Surrogate-model predictions

compound & symmetry & system & theory & result \\
\hline
diamond cubic Si & Fd-3m & Sb at a site normally held by Si in the first coordination shell of Se occupying one Si site & estimated HSE06 & pair binding energy at total charge +1 0.65 eV \\
diamond-cubic Ge & - & nearest-neighbour configuration of the Li interstitial and a single Ba atom replacing Ge & estimated HSE06 & binding energy of the pair in charge state 0 0.69 eV \\
bixbyite In2O3 & - & C on In's site next to interstitial F & ML-estimated HSE06 & binding energy when E_F lies at the host's own trapped hole's level 0.86 eV \\
monoclinic ZrO2 & - & one H atom in an interstitial position and a single Be atom replacing Zr on neighbouring sites & estimated HSE06 & binding energy evaluated at the host's own trapped hole's level 0.48 eV \\
rutile GeO2 & - & Ga_Ge substitutional defect as a nearest neighbour of Zn on the Ge sublattice & surrogate HSE06 & stabilization energy of the pair in Ga_Ge(-1) + Zn_Ge(-2) → Ga_Ge–Zn_Ge(-3) -0.79 eV \\
4H-SiC & P63mc & complex of Mg substituting for Si and one W atom in place of a host Si atom at nearest-neighbour separation & estimated HSE06 & pair binding energy for a Fermi level at the valence band's top 0.28 eV \\
InGaZnO4 & P2/m & substitutional P on the Ga sublattice beside As replacing a Ga atom, an ordered alloy & ML-estimated HSE06 & reaction energy gain for As_Ga(+2) + P_Ga(+2) → As_Ga–P_Ga(+4) -1.07 eV \\
β-Ga2O3 & - & Ca_Ga-Cl_i complex & estimated HSE06 & binding energy (positive if they attract) (Ca_Ga(-1) + Cl_i(-1) → Ca_Ga–Cl_i(-2)) 0.28 eV \\
wurtzite GaN & P63mc & Be atom at an interstitial site next to a Fe interstitial & ML-estimated HSE06 & binding energy for Be_i(+2) + Fe_i(0) → Be_i–Fe_i(+2) 0.41 eV \\
sinoite (Si2N2O) & - & In on Si's site next to interstitial Mn & surrogate HSE06 & binding energy for E_F pinned at mid-gap 1.17 eV \\
wurtzite AlN & - & Ga on the N sublattice paired with the C interstitial at nearest-neighbour distance & surrogate HSE06 & binding energy associated with Ga_N(-1) + C_i(0) → Ga_N–C_i(-1) 2.1 eV \\
polar orthorhombic HfO2 & - & niobium substituting for hafnium next to tungsten substituting for hafnium & estimated HSE06 & complex binding energy for total charge -5 -0.11 eV \\
bulk 2H-WSe2 & - & single Lu atom replacing W directly beside substitutional Si on the W site & ML-estimated HSE06 & neutral-state association energy 0.75 eV \\
bulk hexagonal BN & - & one H atom in an interstitial position with substitutional Ag on the B site as its nearest neighbour & surrogate HSE06 & energy gain upon Ag_B(-1) + H_i(+1) → Ag_B–H_i(0) 3.26 eV \\
zinc-blende GaAs & - & C replacing a Ga atom paired with In on the Ga site & ML-HSE06 & charge-neutral pair binding energy 0.16 eV \\
zinc-blende SiGe & - & interstitial Cr directly beside an extra Li atom between lattice sites, an ordered alloy & estimated HSE06 & Fermi-level-dependent binding energy at the conduction band's bottom 0.38 eV \\
rutile SnO2 & - & copper atom at an interstitial site beside a V_Sn vacancy & ML-HSE06 & complex binding energy for total charge +2 2.03 eV \\
α-quartz SiO2 & - & zinc replacing a silicon atom beside sulfur in place of one oxygen atom & surrogate HSE06 & energy lowering upon pairing, S_O(0) + Zn_Si(0) → S_O–Zn_Si(0) 4.07 eV \\
sapphire (Al2O3) & - & Cu_Al substitutional defect next to a vacant O site & estimated HSE06 & complex binding energy, Cu_Al(0) + v_O(+2) → Cu_Al–v_O(+2) 1.16 eV \\
rock-salt MgO & - & complex of Sr on the Mg sublattice and a single Ca atom replacing Mg at nearest-neighbour separation & surrogate HSE06 & E_B (neutral) -0.04 eV \\
ceria (CeO2) & - & C on the Ce site paired with a V_O vacancy & ML-predicted HSE06 & binding energy (positive if they attract) (C_Ce(+3) + v_O(+2) → C_Ce–v_O(+5)) 0.3 eV \\
cubic diamond (C) & - & complex of magnesium in place of one carbon atom and a copper atom at an interstitial site & ML-HSE06 & equilibrium binding energy at the valence band's top 1.48 eV \\
bixbyite Y2O3 & - & Zr_Y-Li_i pair & surrogate HSE06 & reaction energy gain for Zr_Y(-1) + Li_i(0) → Zr_Y–Li_i(-1) 0.38 eV \\
beta-Si3N4 & - & nearest-neighbour pair of an extra Fe atom between lattice sites and C on the N sublattice & ML-HSE06 & binding energy (positive if they attract) (C_N(-1) + Fe_i(0) → C_N–Fe_i(-1)) 0.4 eV \\
ZrSiO4 & I41/amd & Al-on-Si substitution with C occupying one O site as its nearest neighbour & ML-estimated HSE06 & binding energy for Al_Si(-1) + C_O(-1) → Al_Si–C_O(-2) -0.77 eV \\
HfZrO4 & Pc & selenium atom occupying an oxygen site paired with a W_Hf substitution, an ordered alloy & ML-HSE06 & binding energy (positive if they attract) (Se_O(0) + W_Hf(-3) → Se_O–W_Hf(-3)) 1.14 eV \\
wurtzite ZnO & - & La on Zn's site next to S on O's site & estimated HSE06 & E_B (neutral) -0.16 eV \\
hexagonal La2O3 & P-3m1 & one Y atom in place of a host La atom as a nearest neighbour of the C_i defect & ML-HSE06 & binding energy (positive if they attract) (Y_La(0) + C_i(0) → Y_La–C_i(0)) 0.38 eV \\
zinc-blende AlAs & - & single N interstitial as a nearest neighbour of an extra Cu atom between lattice sites & ML-estimated HSE06 & neutral-state association energy 2.19 eV \\
alpha-BeO & - & complex of one H atom in an interstitial position and one Ti atom in place of a host Be atom at nearest-neighbour separation & ML-predicted HSE06 & pair binding energy at total charge -1 1.08 eV \\
zinc-blende ZnS & - & complex of an extra, interstitial H atom and a Li_i interstitial & surrogate HSE06 & binding energy with the Fermi level at mid-gap 0.05 eV \\
zinc-blende GaP & - & Cl_i-O_i complex & ML-predicted HSE06 & binding energy with the Fermi level at the valence band's top 0.57 eV \\